A fitted model's guesses for materials that may not exist (not calculations)

formula, symmetry, functional, static dielectric constant
MgAsC2N2O4, "P-1, No. 2", ML-DFT-r2SCAN, 5.29
NaCaAsO4, "Cmcm, No. 63", ML-r2SCAN and r2SCAN+rVV10, 8.6
CaNdNiSbO6, C2/c, "ML-r2SCAN+U, with HSE06's ε∞", 15.9
NiPd3O4, Pmna, ML-DFT-r2SCAN, 12.5
BaSb4O7, "Pmn21, No. 31", ML-DFT-r2SCAN, 17.7
SnGe2Bi2Se7, "P21, No. 4", ML-DFT-r2SCAN, 29.0
trisodium niobate, "C2/m, No. 12", ML-DFT-r2SCAN, 15.1
Ag4HgSi2S7, "Cc, No. 9", ML-DFT-r2SCAN, 12.7
KCd4V3O12, "P-1, No. 2", ML-DFT-r2SCAN, 11.5
LiC4N2H4Cl2, C2/m, ML-r2SCAN+rVV10 and HSE06, 4.99
Si3ZrO8, P1, ML-DFT-r2SCAN, 5.92
TiCoBi, F-43m, ML-r2SCAN and r2SCAN+rVV10, 31.9
BaGeAs2, "I-42d, No. 122", ML-DFT-r2SCAN, 21.0
Li6AsS5F, "Cc, No. 9", ML-DFT-r2SCAN, 7.9
AlBS2Cl2, "Pmmm, No. 47", ML-DFT-r2SCAN, 4.33
Sr2Se3, C2/c, ML-r2SCAN and r2SCAN+rVV10, 12.6
Ba2SrI2O2, "C2/m, No. 12", ML-DFT-r2SCAN, 10.7
Zn4PAu2S9, "P-1, No. 2", ML-DFT-r2SCAN, 10.1
Sc2GaO4, "P21/c, No. 14", ML-DFT-r2SCAN, 20.0
Al(SO4)F, "C2/c, No. 15", ML-DFT-r2SCAN, 5.48
Ca3Al2TiO8, "P21, No. 4", ML-PBEsol+U, 27.1
AgLa4AlTe8, P-42m, ML-r2SCAN and r2SCAN+rVV10, 17.7
Zn2Fe2O5, R3m, ML-DFT-HSE06, 15.7
LaCuO2, "Pnma, No. 62", ML-DFT-r2SCAN, 15.6
CsNaPdBi2, "Cmcm, No. 63", ML-r2SCAN and r2SCAN+rVV10, 16.9
magnesium selenate, "I41/a, No. 88", ML-DFT-r2SCAN, 12.3
Sr3Fe2TiO8, Pnn2, ML-r2SCAN+U and HSE06, 31.9
LiInHf2O6, C2/c, ML-DFT-r2SCAN, 13.0
Cs4TlBr5, "I4, No. 79", ML-r2SCAN and r2SCAN+rVV10, 7.1
BaBe3O6, "C2/m, No. 12", ML-r2SCAN+U and PBEsol+U, 9.0
RbGa(NH2)4, "P4/n, No. 85", ML-r2SCAN and r2SCAN+rVV10, 6.7
NaInAs2O7, "P21, No. 4", ML-DFT-r2SCAN, 7.9